Formula; Symmetry; Theory; Remark; Result
two-layer Nb2PdSe6 slab; -; ML-r2SCAN+rVV10; this method failed a lab check; work of separation 0.355 J/m²
ZrAl2MgN4; Pc; ML-r2SCAN; -; predicted band gap 3.75 eV
Zr8Hf3SiN2; P6/mmm; ML-PBEsol; -; predicted band gap 0.00 eV
V2CrO5N; P1; ML-r2SCAN+U; -; mean electron mass 3.3 electron masses